{"formula": "AuF₃ (gold(III) fluoride)", "sg": "C2/c", "case": "fluorine vacancy defect", "xc": "an ML model of the study of a defect (r2SCAN, against HSE06's band edges)", "remark": "further charges may be stable", "defect formation energy (DFE) with EF at the center of the band gap, under defect-favoring growth conditions [eV]": 0.82}
{"formula": "RhOCl", "sg": "R3̄", "case": "oxygen on the chlorine site", "xc": "ML-HSE", "remark": "further charges may be stable", "donor level (+1/0) above Ev [eV]": 0.22}
{"formula": "HfAu₂Y₂S₅", "sg": "C2/m", "xc": "ML-r2SCAN+rVV10", "predicted band gap [eV]": 0.25}
{"formula": "a-Ge–Si–Te–Se (26 at.% Ge, 23 at.% Si, 45 at.% Te and 6 at.% Se)", "xc": "an ML model of a learned potential", "mass per unit volume [g/cc]": 4.56}
{"formula": "melilite-type MnSr₂Si₂O₇", "xc": "ML-r2SCAN+U", "formation enthalpy [eV/atom]": -3.14}
{"formula": "c-BN(001) contacted by GdSi", "xc": "ML-r²SCAN", "interface energy per unit area [J/m^2]": 3.20}
{"formula": "Au3In on BeTe(001)", "xc": "ML-r²SCAN", "interface energy per unit area [J/m^2]": 0.39}
{"formula": "Ba6IrSb2", "sg": "P21/c", "xc": "ML-r²SCAN", "compression modulus [GPa]": 19.9}
{"formula": "P63/mmc Mg(0001) on Pna21 CdP2(100)", "xc": "ML-r2SCAN+rVV10 with HSE06 band edges", "remark": "this method failed a lab check", "electron barrier height [eV]": 0.94}
{"formula": "AlAgGeSe₄", "sg": "I4̄", "xc": "ML-r²SCAN", "remark": "without LO-TO splitting", "highest optical phonon frequency at Γ [cm^-1]": 358}
{"formula": "a-Si-Al-O-N (cation ratio Si:Al = 91:9, N/(N+O) = 0.06)", "xc": "ML-HSE", "remark": "a learned potential made the glass", "predicted band gap Eg including band-tail states [eV]": 5.56}
{"formula": "Zn₂K₃O₄", "sg": "C2/c", "case": "neutral zinc vacancy defect, Zn-rich growth conditions", "xc": "ML-r²SCAN", "E_form [eV]": 4.49}